## Ca2CoO4 in P2_1
ML-r2SCAN+U results
remark: without LO-TO splitting
maximum zone-center phonon frequency (no LO-TO splitting): 707 cm-1